| Crystal | Symmetry | Case | Method | Ionization potential [eV] |
|---|---|---|---|---|
| TlKF4 | #62 | (001)-oriented surface | ML-r2SCAN+rVV10 | 8.5 |
| Sr2Si | #225 | (111)-oriented surface | ML-r²SCAN | 2.4 |
| CoLi2CsS3 | #62 | (011)-oriented surface | ML-r2SCAN+rVV10 | 3.9 |
| Cu28Sc2Zr7Ca2O33 | #2 | (103)-oriented surface | ML-r²SCAN | 4.3 |
| Ag2CdSiTe4 | Pmn21 | (010) surface | ML-r²SCAN | 5.1 |
| C2H8CaO6P2 | #15 | (110)-oriented surface | ML-r²SCAN | 6.7 |
| CaSiSe3 | #62 | (001)-oriented surface | ML-r²SCAN | 5.9 |
| SrOHI | #186 | (10-10)-oriented surface | ML-r²SCAN | 6.1 |
| SrCuO2 | C2/m | (100) surface | ML-r2SCAN+U+rVV10 | 4.1 |
| MoLuO3 | #63 | (100)-oriented surface | ML-r2SCAN+D4 | 3.5 |
| CuCaLiS2 | #156 | (11-20)-oriented surface | ML-r²SCAN | 4.0 |
| Cd4CsAs3 | #123 | (101)-oriented surface | ML-r²SCAN | 3.5 |
| Y4MgSnSe8 | Pm | (010) surface | ML-r2SCAN+rVV10 | 5.2 |
| Na5Ca2Al(PO4)4 | Cc | (141) surface | ML-r²SCAN | 5.6 |
| CdPoO3 | #148 | (0001)-oriented surface | ML-r²SCAN | 5.3 |
| Ac2ScCsSb2Te2 | #166 | (0001)-oriented surface | ML-r2SCAN+rVV10 | 1.4 |